Crystal; Case; Method; Remark; Formation energy in the 0 charge state with the Fermi level at the valence band maximum [eV]
wurtz-stannite AgCd2GaS4; indium replacing cadmium, under the most favorable growth conditions for the defect; ML-r²SCAN with HSE06 band edges; further charges may be stable; 0.98